Estimates for ideal, clean interfaces

ML-predicted r2SCAN+rVV10 predicts that a TaNi2(110)/Pr2O2Te(103) stack (remark: this method failed a lab check: work of separation) has a work of separation of 1.8 J m-2.
ML-predicted r2SCAN+rVV10 gives an YNi2(110)/ZnWO4(010) stack (remark: this method failed a lab check: work of separation) a work of separation of 1.9 J m-2.
ML-predicted r2SCAN+rVV10 gives a Mo5Si3(101)/LaMg3(110) stack a work of separation of 2.7 J m-2.
ML-predicted r2SCAN+rVV10 predicts that a RbO(001)/NdAlO3(10-14) stack has a work of separation of 0.3 J m-2.
ML-predicted r2SCAN+rVV10 predicts that Rh(111)/fluorite-structured CaF2(111) (remark: this method failed a lab check: a work of adhesion's change between two substrates) has a work of separation of 0.6 J m-2.
ML-predicted r2SCAN+rVV10 predicts that a TiSb2(101)/TaNi2(112) stack has a work of separation of 3.1 J m-2.
ML-predicted r2SCAN+rVV10 predicts that a Ta3AlC2(0001)/TaB2(10-11) stack has a work of separation of 5 J m-2.
ML-predicted r2SCAN+rVV10 predicts that a ScVO4(100)/NiF2(110) stack has a work of separation of 1.1 J m-2.